Predictions of a model fitted to DFT for materials that may not exist (not first-principles results).

- Ta in Rh at 600 K: ML-r2SCAN free energy of segregation to grain boundaries -0.19 eV
- niobium in palladium at 750 K: ML-r2SCAN free energy of segregation to grain boundaries -0.08 eV
- fluorine in nickel at 450 K: ML-r2SCAN free energy of segregation to grain boundaries -1.48 eV
- hydrogen in silver at 450 K: ML-r2SCAN free energy of segregation to grain boundaries -0.01 eV
- osmium in molybdenum at 600 K: ML-r2SCAN free energy of segregation to grain boundaries -0.90 eV
- Tl in Al at 400 K: ML-r2SCAN free energy of segregation to grain boundaries -0.77 eV
- scandium in hexagonal close-packed cobalt at 900 K: ML-r2SCAN free energy of segregation to grain boundaries -0.67 eV
- lithium in copper at 900 K: ML-r2SCAN free energy of segregation to grain boundaries -0.23 eV
- zirconium in cobalt at 400 K: ML-r2SCAN free energy of segregation to grain boundaries -1.00 eV
- potassium in tantalum at 450 K: ML-r2SCAN free energy of segregation to grain boundaries -1.79 eV
- arsenic in platinum at 650 K: ML-r2SCAN free energy of segregation to grain boundaries -0.70 eV
- C in Mo at 600 K: ML-r2SCAN free energy of segregation to grain boundaries -2.26 eV
- Te in Pd at 800 K: ML-r2SCAN free energy of segregation to grain boundaries -0.50 eV
- iridium in molybdenum at 450 K: ML-r2SCAN free energy of segregation to grain boundaries -1.31 eV
- B in W at 500 K: ML-r2SCAN free energy of segregation to grain boundaries -3.41 eV
- O in Al at 900 K: ML-r2SCAN free energy of segregation to grain boundaries -0.29 eV
- manganese in palladium at 750 K: ML-r2SCAN free energy of segregation to grain boundaries -0.01 eV
- selenium in copper at 400 K: ML-r2SCAN free energy of segregation to grain boundaries -0.86 eV
- H in Ni at 450 K: ML-r2SCAN free energy of segregation to grain boundaries -0.31 eV
- cadmium in gold at 800 K: ML-r2SCAN free energy of segregation to grain boundaries -0.22 eV
- H in W at 650 K: ML-r2SCAN free energy of segregation to grain boundaries -1.41 eV
- gold in tantalum at 700 K: ML-r2SCAN free energy of segregation to grain boundaries -0.53 eV
- Se in Cu at 550 K: ML-r2SCAN free energy of segregation to grain boundaries -0.82 eV
- Fe in Ag at 900 K: ML-r2SCAN free energy of segregation to grain boundaries -0.10 eV
- oxygen in aluminum at 500 K: ML-r2SCAN free energy of segregation to grain boundaries -0.34 eV
- iron in copper at 700 K: ML-r2SCAN free energy of segregation to grain boundaries -0.14 eV
- zirconium in cobalt at 650 K: ML-r2SCAN free energy of segregation to grain boundaries -0.99 eV
- fluorine in copper at 400 K: ML-r2SCAN free energy of segregation to grain boundaries -1.01 eV
- barium in copper at 750 K: ML-r2SCAN free energy of segregation to grain boundaries -2.28 eV
- antimony in nickel at 750 K: ML-r2SCAN free energy of segregation to grain boundaries -0.73 eV
- lanthanum in aluminum at 800 K: ML-r2SCAN free energy of segregation to grain boundaries -1.79 eV
- vanadium in titanium at 400 K: ML-r2SCAN free energy of segregation to grain boundaries -0.23 eV